Task: estimate the ML-r2SCAN+rVV10 result for non-crystalline 63.2HfO2–22.8SiO2–10.4MgO–3.6Al2O3 (mol%) (remark: a learned potential made the glass).
Answer: formation energy -3.5 eV atom⁻¹

Q: What does ML-r2SCAN+rVV10 give for bilayer CaAl2Se4 (remark: this method failed a lab check)?
A: The interlayer separation energy is 0.24 J m-2.

Q: What does ML-r2SCAN+rVV10 give for single-layer PbI2/Ca2N?
A: The work per unit area to rigidly separate the interface is 2.6 J m-2.

Q: What does an ML model of a learned potential give for non-crystalline Sb16As21Te63?
A: The density (d) is 5.8 g/cm3.

Q: What does ML-r²SCAN give for intermetallic ScZrW4 (F-43m)?
A: The plasma energy is 4.5 eV.

Q: What does ML-r2SCAN with hybrid band edges give for SiGe covered by amorphous Sc0.8Al0.2O1.5 (remark: a learned potential made the glass; this method failed a lab check)?
A: The conduction band offset (barrier for electrons) is 2.2 eV.

Q: What does ML-r²SCAN give for the (001) surface plane of intermetallic CoNi6Bi (P4/nmm)?
A: The Cl adsorption energy (r2SCAN) is 0.0 eV.

Task: estimate the ML-r2SCAN+rVV10 result for Mg2SnON2 (P-3m1).
Answer: incompressibility 176 GPa

Task: estimate the ML-r²SCAN result for HgPdH6 (P-1).
Answer: predicted energy band gap 1.3 eV

Q: What does ML-r²SCAN give for the (151) surface of Cr4GaSi6 (Cmmm)?
A: The WF is 4.4 eV.

Task: estimate the ML-r2SCAN+rVV10 result for the (001) surface of NaSrSb (Pnma) (from the bulk band edges).
Answer: VBM depth below vacuum 2.8 eV

Q: What does ML-r²SCAN give for CsH4F5 (C2)?
A: The conduction-band effective mass is 0.6 m₀.

Task: estimate the ML-r2SCAN+rVV10 result for I41/amd Sn(100) on Fm-3m SrO(100) (remark: this method failed a lab check).
Answer: work of interfacial separation 0.6 J m-2

Task: estimate the ML-r2SCAN+U result for Li2CoSi2O6 (Fdd2).
Answer: G-modulus 42 GPa

Q: What does ML-r2SCAN with hybrid band edges give for amorphous Sm0.7Ga0.3O1.5 on GaN (remark: a learned potential made the glass; this method failed a lab check; 4f levels left out)?
A: The conduction band offset (barrier for electrons) is 1.2 eV.

Q: What does ML-r2SCAN+rVV10 with HSE06 band edges give for W(110)/KCl(110) (rock salt structure)?
A: The Schottky barrier Φn is 2.1 eV.

Q: What does ML-r²SCAN give for non-crystalline Sc0.96Ti0.04O0.96N0.373 (remark: a learned potential made the glass)?
A: The formation energy is -2.8 eV atom⁻¹.

Q: What does ML-r²SCAN give for ZrRhSb (F-43m)?
A: The conduction-band effective mass is 1.0 m₀.

Task: estimate the ML-r2SCAN+rVV10 result for Pa-3 MgSe2(110) on I-42d CuInSe2(110) (remark: this method failed a lab check).
Answer: work of interfacial separation 0.7 J m-2

Task: estimate the ML-r2SCAN+rVV10 result for U3Cu9SO19 (Pm).
Answer: r2SCAN-BTE orientationally averaged lattice thermal conductivity at 300 K in the isotopically pure limit 1.6 W/(m·K)

Task: estimate the ML model of the study of adsorption in HSE06 (starting from r2SCAN's structures) result for the (10-10) surface plane of indium titanium nitride (InTi3N2) (P6_3/mmc).
Answer: DFT-HSE06 adsorption energy of atomic hydrogen -0.6 eV

Task: estimate the ML-r²SCAN result for the (013) surface plane of sodium lithium tin nitride (NaLiSn2N2) (Pmc2_1).
Answer: VBM depth below vacuum 3.6 eV

Task: estimate the ML-r2SCAN+rVV10 result for the (11-20) surface plane of LaAl2AsTe3 (P3m1).
Answer: VBM depth below vacuum 5.0 eV

Q: What does ML-r²SCAN give for Ti2Cu3 on Si(111)?
A: The energy per unit interface area is -0.4 J m-2.